Estimates, from a fitted model

# ML-estimated thermal conductivity λ [W/(m K)]; ML-estimated volume per atom [Å³]
Ga9As7P2: 13.2 22.1
Cs2Cu3Br2F14: 0.82 17.27
Mg2Sn0.83Si0.17: 3.86 25.0
Mg2Sn0.2Ge0.8 (Fm-3m): 3.84 22.4
ZrP2Pt4 (P42/mnm): 6.6 15.40
MoNbMn: 23.1 15.04
TbGe2Cu: 18.2 18.26
TmCo0.97Ni0.03Sb: 1.86 19.72